# Output of a DFT surrogate (not simulated directly)

Crystal	Case	Functional	Remark	Transition level above valence band (0/-1) [eV]
chalcopyrite GaSb0.5As0.5	In substitutional on Ga	ML-HSE06	further charges may be stable	1.42